ML-DFT (r2SCAN) gives the (0001) surface plane of RbTaSi3O9 (P-6c2) (from the bulk band edges) a VBM depth below vacuum of 4.8 eV. ML-r²SCAN+U gives the (1-10) surface plane of VSiGe2Pd2F15 (P-1) (from the bulk band edges) a VBM depth below vacuum of 7.1 eV. ML-hybrid DFT (HSE06) predicts that the (100) surface of ZrTi2Sn21O48 (P41212) (from the bulk band edges) has a VBM depth below vacuum of 8.9 eV. ML-DFT (r2SCAN) predicts that the (010) surface plane of Ba2ZrF8 (C2/m) (from the bulk band edges) has a VBM depth below vacuum of 8.2 eV. ML-hybrid DFT (HSE06) predicts that the (010) surface of Mg3MoP2N2 (P1) (from the bulk band edges) has a VBM depth below vacuum of 4.7 eV. ML-DFT (r2SCAN) predicts that the (010) surface plane of Te2FeGeSe4 (Pmn21) (from the bulk band edges) has a VBM depth below vacuum of 5.1 eV. ML-r²SCAN+U gives the (20-1) surface of BeMo2O5 (P2/c) (from the bulk band edges) a VBM depth below vacuum of 5.9 eV. ML-DFT (r2SCAN) gives the (010) surface plane of YScTe3Se (P-1) (from the bulk band edges) a VBM depth below vacuum of 5.2 eV. ML-r²SCAN+rVV10 gives the (111) surface plane of C12H10CoN4O6V2 (P-1) (from the bulk band edges) a VBM depth below vacuum of 5.4 eV. ML-hybrid DFT (HSE06) predicts that the (001) surface plane of AuTiF6 (P-1) (from the bulk band edges) has a VBM depth below vacuum of 9.8 eV. ML-r²SCAN+rVV10 gives the (100) surface plane of Er2P7Cl (P21/m) (from the bulk band edges) (remark: 4f levels left out) a VBM depth below vacuum of 5.2 eV. ML-hybrid DFT (HSE06) predicts that the (110) surface plane of Fe4W2O9 (C2) (from the bulk band edges) has a VBM depth below vacuum of 5.2 eV. ML-hybrid DFT (HSE06) predicts that the (001) surface plane of GdZnSbO (P4/nmm) (from the bulk band edges) has a VBM depth below vacuum of 4.5 eV. ML-DFT (r2SCAN) predicts that the (010) surface plane of C16H16Cl2O2Sn (Cc) (from the bulk band edges) has a VBM depth below vacuum of 6.1 eV. ML-hybrid DFT (HSE06) predicts that the (201) surface plane of Mg2NiF6 (P42/mnm) (from the bulk band edges) has a VBM depth below vacuum of 9.5 eV. ML-DFT (r2SCAN) gives the (110) surface plane of Ag2MgHfO4 (Pbcn) (from the bulk band edges) a VBM depth below vacuum of 5.6 eV. ML-hybrid DFT (HSE06) gives the (100) surface plane of BaLaInO3 (Cmcm) (from the bulk band edges) a VBM depth below vacuum of 3.6 eV. ML-DFT (r2SCAN) gives the (11-20) surface of RbTaB2O6 (R3) (from the bulk band edges) a VBM depth below vacuum of 7.5 eV. ML-hybrid DFT (HSE06) gives the (100) surface plane of ordered Ga0.2Al0.8Sb (Cmc21) (from the bulk band edges) a VBM depth below vacuum of 5.1 eV. ML-hybrid DFT (HSE06) gives the (110) surface plane of LaSiP3 (Pna21) (from the bulk band edges) a VBM depth below vacuum of 4.8 eV. ML-hybrid DFT (HSE06) gives the (1-10) surface plane of CaGe16Pb3Se20 (P1) (from the bulk band edges) a VBM depth below vacuum of 5.1 eV. ML-hybrid DFT (HSE06) predicts that the (001) surface plane of Y2Te2As8S13 (P1) (from the bulk band edges) has a VBM depth below vacuum of 5.8 eV. ML-r²SCAN+rVV10 gives the (010) surface plane of Na2GeTe2S (Cmc21) (from the bulk band edges) a VBM depth below vacuum of 4.9 eV. ML-r²SCAN+rVV10 gives the (001) surface of Y2Si2O7 (P21/m) (from the bulk band edges) a VBM depth below vacuum of 7.2 eV. ML-hybrid DFT (HSE06) predicts that the (011) surface plane of Sr3Ca5Sc6Mo10O31 (P-1) (from the bulk band edges) has a VBM depth below vacuum of 3.6 eV. ML-hybrid DFT (HSE06) gives the (101) surface of Li5ScS4 (Pmmn) (from the bulk band edges) a VBM depth below vacuum of 6.0 eV. ML-DFT (r2SCAN) gives the (101) surface plane of Ca2SiLu2O7 (P-421m) (from the bulk band edges) a VBM depth below vacuum of 5.8 eV. ML-r²SCAN+U predicts that the (010) surface plane of ZrTiO3 (Pca21) (from the bulk band edges) has a VBM depth below vacuum of 3.8 eV. ML-r²SCAN+rVV10 gives the (10-1) surface plane of KNdS2 (P21) (from the bulk band edges) (remark: 4f levels left out) a VBM depth below vacuum of 5.0 eV. ML-hybrid DFT (HSE06) predicts that the (011) surface plane of Rb2LiGaP2 (Ibam) (from the bulk band edges) has a VBM depth below vacuum of 3.8 eV. ML-hybrid DFT (HSE06) gives the (110) surface plane of BaIn2Se4 (Cccm) (from the bulk band edges) a VBM depth below vacuum of 6.3 eV. ML-DFT (r2SCAN) gives the (120) surface of Rb5VO5 (Pbcm) (from the bulk band edges) a VBM depth below vacuum of 2.5 eV.